Estimates for ideal, clean interfaces

- HfS₂(0001) grown on BaO₂(001): ML-r2SCAN+rVV10 work of separation 0.37 J/m²
- Pm-3n Nb3Te(110) on Fd-3m ZrMo2(110): ML-r2SCAN+rVV10 work of separation 6.26 J/m²
- LaMg₃(111) grown on AgI(110): ML-r2SCAN+rVV10 (remark: this method failed a lab check: work of separation) work of separation 1.65 J/m²
- LaBr₃(101̄0) grown on Li₂PdO₂(011): ML-r2SCAN+rVV10 work of separation 0.26 J/m²
- Cr₃Si(100) grown on FePd(101): ML-r2SCAN+rVV10 work of separation 4.03 J/m²
- Zr₂Si(101) grown on Sn(101): ML-r2SCAN+rVV10 work of separation 2.68 J/m²
- TiAlN₂(001) [rock salt (100)] grown on NaCl(110): ML-r2SCAN+rVV10 (remark: this method failed a lab check: work of separation) work of separation 0.57 J/m²
- Bi₂O₂Se(101) grown on NiCl₂(0001): ML-r2SCAN+rVV10 work of separation 0.29 J/m²
- Fd-3m LiGa(110) on P63/mmc WSe2(0001): ML-r2SCAN+rVV10 (remark: this method failed a lab check: work of separation) work of separation 0.38 J/m²
- P63/mmc CuS(0001) on Fm-3m NaH(100): ML-r2SCAN+rVV10 (remark: this method failed a lab check: work of separation) work of separation 0.87 J/m²
- Ce(001)/NaTaO₃(010): ML-r2SCAN+rVV10 (remark: this method failed a lab check: a work of adhesion's change between two substrates) work of separation 1.13 J/m²
- Nb₃Te(111) grown on Rh(111): ML-r2SCAN+rVV10 work of separation 4.82 J/m²
- PaIr₃(100) grown on CoB(210): ML-r2SCAN+rVV10 work of separation 4.77 J/m²
- Ir₃Si₄(100) grown on Co₂MnGa(100): ML-r2SCAN+rVV10 work of separation 4.44 J/m²
- Ir(001)/HfSi₂(101): ML-r2SCAN+rVV10 (remark: this method has passed no lab check, and failed one on pairs that react) work of separation 5.13 J/m²
- monoclinic MoO₂(101̄) grown on MoN(112̄0): ML-r2SCAN+rVV10 work of separation 2.84 J/m²
- LaPd₃(100) grown on LiPd(0001): ML-r2SCAN+rVV10 work of separation 2.84 J/m²
- HfMo₂(111) grown on MgBe₂N₂(0001): ML-r2SCAN+rVV10 (remark: this method failed a lab check: work of separation) work of separation 2.56 J/m²
- GdInO₃(101̄0) grown on PbS(100): ML-r2SCAN+rVV10 work of separation 0.73 J/m²
- P63/mmc Ti3AlC2(0001) on P3121 IrGe4(10-10): ML-r2SCAN+rVV10 work of separation 3.9 J/m²
- Pm-3m ScPt3(111) on P63/mmc GaSe(0001): ML-r2SCAN+rVV10 (remark: this method failed a lab check: work of separation) work of separation 0.94 J/m²
- YRh₂(100) grown on NiAs(101̄1): ML-r2SCAN+rVV10 work of separation 3.25 J/m²
- CsICl₂(101̄1) grown on HfSiO₄(110): ML-r2SCAN+rVV10 work of separation 0.5 J/m²
- ScPt₃(111) grown on fcc Co(100): ML-r2SCAN+rVV10 work of separation 4.08 J/m²
- HoMg(100) grown on NdOBr(001): ML-r2SCAN+rVV10 (remark: this method failed a lab check: work of separation) work of separation 0.63 J/m²
- Cmcm ScSi(010) on Pnma SrRuO3(100): ML-r2SCAN+rVV10 work of separation 2.78 J/m²
- Cmcm YGe(010) on I41md NbAs(103): ML-r2SCAN+rVV10 work of separation 1.93 J/m²
- CsAu(100) grown on rhombohedral GeTe(112̄0): ML-r2SCAN+rVV10 work of separation 0.8 J/m²
- Ta₃B₂(110) grown on AuSn(101̄1): ML-r2SCAN+rVV10 work of separation 3.16 J/m²
- RuO₂(101) grown on Ni₂Ge(101): ML-r2SCAN+rVV10 work of separation 2.2 J/m²
- Ni(001)/Ca-terminated CaSnO₃(010): ML-r2SCAN+rVV10 (remark: this method failed a lab check: a work of adhesion's change between two substrates) work of separation 1.37 J/m²
- Pt₂Ge₃(001) grown on Zr₂Si(101): ML-r2SCAN+rVV10 work of separation 3.14 J/m²